Machine-learning estimates, not calculations

Formula, Space group, Case, Method, Remark, Result
monoclinic HfO2, P21/c, P–vacancy defect pair (P_O–Vac_Hf), ML-predicted HSE, shallow levels aren't counted, E(5-/3-) - E_VBM 3.95 eV
4H-SiC, -, B–F defect pair (B_Si–F_C), ML-HSE, shallow levels aren't counted, E(0/1+) - E_VBM 1.9 eV